{"formula": "ScKCs2Te3", "sg": "I4/mcm, #140", "xc": "ML-r²SCAN", "bulk modulus [GPa]": 14}
{"formula": "A15 Mo", "case": "dilute solid solution of gallium", "xc": "ML-r²SCAN", "ΔH_sol (elemental solute reference) [eV]": -0.4}